Mo(110) on a WO2(100) substrate was studied in ML-r2SCAN+rVV10 (remark: this method failed a lab check), where its work of separation equals 2.77 J/m². amorphous Co70Ti15Hf8Zr7 was studied in ML-r2SCAN meta-GGA (remark: a learned potential made the glass), where its formation energy equals -0.08 eV/atom. Within ML-r2SCAN meta-GGA, the (110) surface of MgMoO4 in C2/m is found to have a surface energy of 0.39 J/m2. Within ML-r2SCAN meta-GGA, crystalline Hf3Al on a HfSiO4 substrate, with 2 interfacial O atoms per nm² (remark: a learned potential made the glass) is found to have a unrelaxed work of separation of 2.65 J/m². LaTm3Se3S3 in I213, No. 199 was studied in ML-r2SCAN meta-GGA, where its shear modulus equals 29.2 GPa. Sr6ZrO8 in Fm-3m, No. 225 was studied in ML-HSE06 hybrid DFT, where its electronic permittivity equals 3.22. Within ML-r2SCAN meta-GGA, the (001) face of CaSeO3 (calcium selenite) in P21/m, No. 11 (from the bulk band edges) is found to have an ionization potential of 6.19 eV. Within ML-r2SCAN meta-GGA, Er4Zr3O12 in P-1, No. 2 is found to have a formation energy of -3.88 eV/atom. the Al0.875Ga0.125As0.5Sb0.5/Ge heterojunction on InP(001) was studied in ML-HSE06 + SOC (remark: this method failed a lab check), where its hole barrier from the first layer into the second equals -0.72 eV. Within ML-r2SCAN+rVV10, ZrCoNi2P in I-4m2, No. 119 is found to have a formation energy of -0.66 eV/atom. Within ML-r2SCAN meta-GGA, amorphous Zr52Ta11B8N29 (remark: a learned potential made the glass) is found to have a density of 7.55 g/cm³. Ca2MnSe3 in Pnma, No. 62 was studied in ML-r2SCAN meta-GGA, where its shear modulus equals 24.1 GPa. Within ML-r2SCAN+rVV10 with HSE06 band edges, rutile-type RuO2(100)/orthorhombic Ca2Ge(001) (remark: this method failed a lab check) is found to have an electron barrier of 0.78 eV. SrFeAu2 in Fm-3m, No. 225 was studied in ML-r2SCAN meta-GGA, where its predicted band gap equals 0.00 eV. Within ML-HSE06 hybrid DFT, AgZnAsS3 in Cc is found to have a predicted band gap of 2.69 eV. the cubic Li2Te(110)/orthorhombic LaRh(010) interface was studied in ML-r2SCAN+rVV10 (remark: this method failed a lab check), where its work of separation equals 0.91 J/m². Within an ML model of the study of adsorption in HSE06+D4 (starting from r2SCAN's structures), Ca7Zr7Ge7P4O43(001) surface in Pm, No. 6 is found to have an adsorption energy of F by HSE06+D4 of 0.05 eV. Within ML-r2SCAN meta-GGA, V_K^{0} in CsKSiSeS2 in C2/m, No. 12 (K-rich chemical potentials) is found to have a formation energy of 4.09 eV. the In0.25Al0.0625Ga0.6875Sb/Al0.5Ga0.5As0.25Sb0.75 heterojunction on GaSb(001) was studied in ML-HSE06 + SOC (remark: this method failed a lab check), where its hole barrier from the first layer into the second equals 0.34 eV. Within ML-r2SCAN meta-GGA, PtTe on a Ge(111) substrate is found to have an interface energy of 0.20 J/m². Within ML-r2SCAN with HSE06 band edges, NbIr on a GaSb(001) substrate (remark: this method failed a lab check) is found to have an electron barrier of 0.38 eV. Within ML-r2SCAN meta-GGA, Sr2FeRuO6 in C2/m, No. 12 (remark: without LO-TO splitting) is found to have a highest zone-center phonon of 765 cm-1. Within ML-r2SCAN meta-GGA, Ba2SrZn in P4mm, No. 99 is found to have a predicted band gap of 0.00 eV. Within ML-r2SCAN meta-GGA, the Gd_Co–Co_Gd double antisite in GdReCo in Imma, No. 74 (charge: 0) is found to have an energy to exchange two nearby atoms of 2.64 eV.